ML estimates for real and hypothetical materials (not first-principles results)

ML-HSE06 gives the monoclinic C₂H₆N₃O₄PS(201̄) surface [Cc, #9] (from the bulk band edges) a VBM depth below vacuum of 7.14 eV.
ML-HSE06 predicts that the triclinic As₂₀Be₄Hg₃MgSn₅(010) surface [P1, #1] (from the bulk band edges) has a VBM depth below vacuum of 4.98 eV.
ML-r²SCAN+rVV10 predicts that the orthorhombic BrCaCl(001) surface [Pnma, #62] (from the bulk band edges) has a VBM depth below vacuum of 7.87 eV.
ML-r²SCAN+rVV10 predicts that the monoclinic RbC₆HO₄Cl₂·2H₂O(1̄11) surface [P2₁/c, #14] (from the bulk band edges) has a VBM depth below vacuum of 5.78 eV.
ML-r2SCAN predicts that the (011̄2) facet of rhombohedral Na₂Ba₂O₃ (sodium barium oxide) [R3̄m, #166] (from the bulk band edges) has a VBM depth below vacuum of 2.80 eV.
ML-HSE06 predicts that the monoclinic AsO₂ThY(100) surface [C2/m, #12] (from the bulk band edges) has a VBM depth below vacuum of 3.55 eV.
ML-r2SCAN predicts that the (100) surface of ScWN3 [P21/m] (from the bulk band edges) has a VBM depth below vacuum of 5.45 eV.
ML-HSE06 gives the orthorhombic IMnO₂Sr(011) surface [Cmcm, #63] (from the bulk band edges) a VBM depth below vacuum of 6.20 eV.